crystal	symmetry	case	theory	surface energy γ [J m⁻²]
IrMoO$_4$	No. 160	(01$\bar{1}$8) surface plane	ML-r²SCAN	1.43